Surrogate-model predictions

## 4H-SiC, Cl–Te complex (Cl_{i}–Te_{C})
ML-predicted HSE06 results
remark: shallow levels aren't counted
(1+/1−) charge transition level below the CBM: 0.4 eV

## 2H-MoS2, Mg–Fe complex (Mg_{Mo}–Fe_{Mo})
estimated HSE06 results
E_bind (energy released on pairing) for Fe_{Mo}^{0} + Mg_{Mo}^{3-} -> (Fe_{Mo}–Mg_{Mo})^{3-}: -0.07 eV

## rhombohedral LaAlO3, Co–F complex (Co_{i}–F_{O})
ML-estimated HSE06 results
remark: shallow levels aren't counted
(4+/3+) charge transition level below the CBM: 4.45 eV

## diamond cubic Si (space group Fd-3m), P on Si's site next to interstitial vanadium (V, which isn't a vacancy)
ML-HSE06 results
E_bind (energy released on pairing) for neutral pair from neutral constituents: 0.51 eV